At the ML-r2SCAN level, Tc₂Ni₇Si (#123) shows a G-modulus of 100 GPa. At the ML-PBEsol level, Hf₃ScN₄ (#221) shows a K_0 of 272 GPa.